Machine-learning estimates, not calculations

According to ML-estimated HSE06 hybrid DFT, a defect pair of an indium atom occupying a hafnium lattice site and a niobium atom occupying a hafnium lattice site in monoclinic HfO2 (remark: shallow levels aren't counted) has a (0/-) thermodynamic transition level above the valence band edge of 4.02 eV.